Estimated by a model fitted to DFT

| compound | theory | remark | interface separation energy [J/m²] |
|---|---|---|---|
| BaF2(110) deposited on AgInSe2(101) | ML-predicted r²SCAN+rVV10 | - | 0.5 |
| ZnTe(110) deposited on hexagonal BN(0001) | ML-predicted r²SCAN+rVV10 | - | 0.2 |
| KTaO3(110) deposited on SrCN2(11-20) | ML-predicted r²SCAN+rVV10 | - | 0.8 |
| Pm-3m TbHg(100) on P63/mmc Cd(0001) | ML-predicted r²SCAN+rVV10 | - | 1.9 |
| FePt(101) deposited on trigonal SiO2(10-10) | ML-predicted r²SCAN+rVV10 | this method failed a lab check: work of separation | 2.1 |
| Pd(100) deposited on PdAs2(110) | ML-predicted r²SCAN+rVV10 | - | 3.1 |
| YSe(100) deposited on Nb2B3(010) | ML-predicted r²SCAN+rVV10 | - | 1.9 |
| TbHg(100) deposited on Mo2B(101) | ML-predicted r²SCAN+rVV10 | - | 3.8 |
| Pm-3m HoTl(110) on P63mc GaN(10-10) | ML-predicted r²SCAN+rVV10 | this method failed a lab check: work of separation | 2.4 |
| Rh2P(110) deposited on Ti3InN(100) | ML-predicted r²SCAN+rVV10 | - | 3.4 |
| P63/mmc V2AlC(0001) on F-43m InAs(100) | ML-predicted r²SCAN+rVV10 | this method failed a lab check: work of separation | 3.1 |
| CaSnF6(01-12) deposited on Cu2O(111) | ML-predicted r²SCAN+rVV10 | - | 0.7 |
| Fm-3m Pb(100) on Im-3m Li(100) | ML-predicted r²SCAN+rVV10 | - | 1.4 |
| ThTe(111) deposited on FePt(101) | ML-predicted r²SCAN+rVV10 | - | 3.1 |
| BaCO3(101) deposited on GaP(100) | ML-predicted r²SCAN+rVV10 | - | 0.8 |
| LuRh2(100) deposited on Sr(0001) | ML-predicted r²SCAN+rVV10 | - | 2.4 |